formula	space group	system	theory	remark	result
orthorhombic Mn2P (dimanganese phosphide)	Fddd	phosphorus–manganese anti-site defect pair, charge: 0	ML-r²SCAN	-	energy to exchange two nearby atoms 3.45 eV
hexagonal NaGaMo3O8	P6_3mc	-	ML-r²SCAN+U	-	shear modulus 76 GPa
cubic BaCd3Se4	P-43m	v_Ba center, optimal growth conditions for forming the defect	ML-r²SCAN with HSE06 band edges	further charges may be stable	formation energy with Fermi level in mid gap 1.52 eV
Zn3CaSe4	I-42m	Zn migration by the vacancy mechanism, charge: 2, path: the easiest	ML-r²SCAN on a learned potential's paths	-	migration barrier 0.76 eV
tetragonal ordered Ga0.5Al0.5As	I-42d	Si_As center	an ML model of the study of a defect (r²SCAN+rVV10, against HSE06's band edges)	further charges may be stable	defect's formation energy in mid-gap, under the growth that favours it 0.55 eV
tetragonal Zn4BeSe5	I-4	Al_Zn center	ML-DD-RSH-CAM	further charges may be stable	transition level above valence band (+1/0) 3.38 eV
RbCuO	I4/mmm	N on O's site, in the growth that favours it most	ML-r²SCAN with HSE06 band edges	further charges may be stable	formation energy with Fermi level in mid gap 2.84 eV
TiO2(112) [I4_1/amd]/CuGaSe2(110) junction	-	-	ML-r²SCAN+rVV10	this method failed a lab check	work of separation 0.56 J/m²